Crystal & Symmetry & Functional & Remark & Result \\
\hline
Ca$_7$ZnMn$_{16}$F$_{48}$ & P31m, No. 157 & ML-r2SCAN & - & density 3.57 g/cm³ \\
PdGe$_2$ & I4/mmm, No. 139 & ML-r2SCAN & - & permittivity at 633 nm (ε1) -3.9 \\
SrCaCoGaO$_5$ & C2, No. 5 & ML-r²SCAN+U and HSE06 & - & elastic constant (C33) 199 GPa \\
ZrNbB$_4$ & R3m, No. 160 & ML-r2SCAN & - & estimated band gap with spin-orbit coupling 0.01 eV \\
Ru$_2$GaPt$_3$ & R$\bar{3}$m, No. 166 & ML-r2SCAN & - & lowest plasma frequency 3.81 eV \\
cubic Ba$_3$SnO(100)/cubic PbSe(111) contact & - & ML-r²SCAN+rVV10 with HSE06 band edges & this method failed a lab check & hole barrier 0.71 eV \\
Sr3Ni4As4 & P-62m & ML-r2SCAN & - & lowest plasma frequency 1.79 eV \\
CaMg$_2$CuPd$_4$ & Ia$\bar{3}$d, No. 230 & ML-r2SCAN & - & reflectance (633 nm) 60.9 % \\